Values estimated by a neural network (not first-principles results).

| Compound | Symmetry | Functional | K0 [GPa] |
|---|---|---|---|
| K2UO4 | I4/mmm | ML-r2SCAN+U | 62 |